Properties predicted by machine learning for possibly hypothetical materials (not simulated directly):

At the ML-r²SCAN+rVV10 level, NbRu(111) [P4/mmm] deposited on SrSn2As2(0001) [R-3m] (remark: this method failed a lab check) shows an interfacial work of separation of 2.4 J m⁻².

At the ML-DFT (r2SCAN) level, a-SiO2/a-HfO2 (oxide layer: 75% Ag + 25% Ti) (remark: a learned potential made the glass; this method failed a lab check; the HfO2 is largely crystalline) shows a ΔVt of -0.86 V.

At the ML model of a dielectric-dependent hybrid + SOC level, β-In0.5Ga1.5O3/β-Al0.5Ga1.5O3 on β-Ga2O3(−201) (remark: this method failed a lab check) shows a VBO (β-In0.5Ga1.5O3 relative to β-Al0.5Ga1.5O3) of 0.3 eV.

At the ML-r²SCAN+rVV10 level, PtGeSe4 (#12) shows an effective mass of electrons of 0.5 mₑ.

According to ML-r²SCAN+U and HSE06, Cs4TiCo2SiO8 (#9) has an ε_inf of 3.1.

According to ML-DFT (r2SCAN), the (100) surface of Eu8Cu3Mo2H28 (Fm-3m) has a surface energy of 0.7 J m⁻².

At the ML-DFT (r2SCAN) level, CuPtTeO6 (#7) (for T = 300 K) shows a monoisotopic lattice thermal conductivity of 12 W/mK.

According to ML-DFT (r2SCAN), Al3Zn2CrFe5 (P-62m) has a shear modulus μ of 57 GPa.

At the ML-DFT (r2SCAN) level, the (011) surface of Mn3Mg4Si4 (Immm) shows a work function of 3.6 eV.

According to ML-HSE06 + SOC, Si0.125Ge0.875/Zn0.5625Cd0.4375S0.9375Te0.0625 on Al0.875Ga0.125As(110) (remark: this method failed a lab check) has a VBO (Si0.125Ge0.875 relative to Zn0.5625Cd0.4375S0.9375Te0.0625) of 1.7 eV.

According to an ML model of the study of adsorption in HSE06+D4 (starting from r²SCAN's structures), Ra2CeUO6 (2-1-12) (#162) has a ΔE_ads(H2O) at the HSE06-D4 level of -1.0 eV.

At the ML-r²SCAN+rVV10 level, C16H28TeN2O10S4 (P-1) shows an effective mass of electrons of 8 mₑ.